Machine-learning estimates, not calculations

We ran ML-HSE06 on the complex formed by an oxygen antisite on the gallium site and tin incorporated on the gallium sublattice in beta-gallium(III) oxide in C2/m and found that its binding energy (positive if they attract) (O_Ga(-1) + Sn_Ga(+1) → O_Ga–Sn_Ga(0)) is 0.79 eV.

We ran estimated HSE06 on Br on O's site next to Cl on O's site in bixbyite In2O3 in Ia-3 and found that its binding energy (positive if they attract) (Br_O(+3) + Cl_O(+1) → Br_O–Cl_O(+4)) is -0.67 eV.

When the complex formed by silicon incorporated on the gallium sublattice and strontium incorporated on the gallium sublattice in wurtzite gallium(III) nitride in P63mc is calculated with ML-HSE06, the binding energy (positive if they attract) (Fermi level at mid-gap) is 0.69 eV.

We ran ML-estimated HSE06 on the complex formed by magnesium incorporated on the silicon sublattice and zinc incorporated on the carbon sublattice in 4H-silicon carbide and found that its binding energy (positive if they attract) (Mg_Si(-2) + Zn_C(-1) → Mg_Si–Zn_C(-3)) is -0.64 eV.

When C on Hf's site next to interstitial H in monoclinic HfO2 in P21/c is calculated with ML-predicted HSE06, the binding energy (positive if they attract) (Fermi level at mid-gap) is 1.38 eV.

We ran estimated HSE06 on the complex formed by a substitutional magnesium impurity and a substitutional sulfur impurity in silicon-I and found that its binding energy (positive if they attract) (Fermi level at the conduction band's bottom) is 1.94 eV.

When the complex formed by iron incorporated on the aluminum sublattice and titanium incorporated on the aluminum sublattice in α-aluminum oxide is calculated with surrogate HSE06, the binding energy (positive if they attract) (Fe_Al(0) + Ti_Al(+1) → Fe_Al–Ti_Al(+1)) is 0.1 eV.

We ran ML-HSE06 on In on Ga's site next to a vacancy of P in zinc-blende GaP in F-43m and found that its binding energy (positive if they attract) (In_Ga(0) + v_P(-1) → In_Ga–v_P(-1)) is 0.63 eV.

When the complex formed by sulfur incorporated on the oxygen sublattice and a fluorine interstitial defect in B4 zinc(II) oxide is calculated with surrogate HSE06, the binding energy (positive if they attract) (S_O(0) + F_i(+1) → S_O–F_i(+1)) is 1.62 eV.

When the complex formed by lutetium incorporated on the hafnium sublattice and yttrium incorporated on the hafnium sublattice in HZO in Pc (long-range-ordered alloy) is calculated with estimated HSE06, the binding energy (positive if they attract) (Lu_Hf(0) + Y_Hf(0) → Lu_Hf–Y_Hf(0)) is 0.74 eV.

We ran estimated HSE06 on the complex formed by aluminum incorporated on the silicon sublattice and antimony incorporated on the silicon sublattice in α-quartz silicon dioxide and found that its binding energy (positive if they attract) (Al_Si(-1) + Sb_Si(+1) → Al_Si–Sb_Si(0)) is 1.14 eV.

When the complex formed by calcium incorporated on the indium sublattice and a hydrogen interstitial defect in zinc-blende indium(III) phosphide is calculated with surrogate HSE06, the binding energy (positive if they attract) (between neutral defects) is 2.1 eV.